Estimates for ideal, clean interfaces

{"compound": "rhombohedral MgTiO3(01-12) with a cubic ScPd3(111) overlayer", "method": "estimated r2SCAN+rVV10", "remark": "this method failed a lab check: work of separation", "work per unit area to separate the interface into two free surfaces [J m-2]": 1.8}
{"compound": "Pm-3m NbRh3(111) on P4/mmm FePt(101)", "method": "estimated r2SCAN+rVV10", "work per unit area to separate the interface into two free surfaces [J m-2]": 4.7}
{"compound": "Fd-3m LaPt2(110) on R-3 ZnSnF6(01-12)", "method": "estimated r2SCAN+rVV10", "remark": "this method failed a lab check: work of separation", "work per unit area to separate the interface into two free surfaces [J m-2]": 2.8}
{"compound": "Mg(0001) on N-ended TaN(0001) (tungsten carbide structure)", "method": "estimated r2SCAN+rVV10", "remark": "this method has passed no lab check, and failed one on pairs that react", "reversible work per unit area to separate the interface into two free surfaces [J m-2]": 4.4}
{"compound": "Pnma Pt2Ge3(100) on Pbam Y4C5(100)", "method": "estimated r2SCAN+rVV10", "work per unit area to separate the interface into two free surfaces [J m-2]": 2.1}
{"compound": "cubic Xe(100) with a C49 ZrSi2(021) overlayer", "method": "estimated r2SCAN+rVV10", "remark": "this method failed a lab check: work of separation", "work per unit area to separate the interface into two free surfaces [J m-2]": 0.2}
{"compound": "rhombohedral CuAlO2(01-12) with a cubic ScAuSn(100) overlayer", "method": "estimated r2SCAN+rVV10", "work per unit area to separate the interface into two free surfaces [J m-2]": 1.1}
{"compound": "rhombohedral NiS(11-20) with a tetragonal NbRu(110) overlayer", "method": "estimated r2SCAN+rVV10", "work per unit area to separate the interface into two free surfaces [J m-2]": 3.3}